Within ML-r²SCAN, Hf2VZn11Cu11Au in R3m is found to have a λ at the reflectance dip of 441 nm.

BaIrRhGa in Pmmm was studied in ML-r²SCAN, where its λ at the reflectance dip equals 513 nm.